formula & symmetry & method & phonon-limited resistivity at 300 K [μΩ cm] \\
\hline
Co$_4$Ag$_2$W$_2$Au & #42 & ML-PBEsol + spin-orbit coupling & 37 \\